# Approximate values from a learned model for real and hypothetical materials (not simulated directly)

crystal, functional, remark, gravimetric density [g/cm3]
amorphous As25Y20Se55, ML-r2SCAN+rVV10, a learned potential made the glass, 4.84
amorphous BaSe (atomic ratio Ba:Se = 13:87), ML-r2SCAN+rVV10, a learned potential made the glass, 4.57
amorphous Ca28Si13Te59, ML-r2SCAN+rVV10, a learned potential made the glass, 4.29
amorphous Fe53B29P18, ML-DFT-r2SCAN, a learned potential made the glass, 6.36
amorphous FeCoW (atomic ratio Fe:Co:W = 87:7:6), ML-DFT-r2SCAN, a learned potential made the glass, 8.68
amorphous FeZrN (atomic ratio Fe:Zr:N = 84:3:13), ML-DFT-r2SCAN, a learned potential made the glass, 7.37
"amorphous Ta–W–O (25 at.% Ta, 3.1 at.% W and 71.9 at.% O)", ML-r2SCAN+rVV10, a learned potential made the glass, 7.18
amorphous Sn46Zn46In8 oxide, ML-r2SCAN+rVV10, a learned potential made the glass, 6.31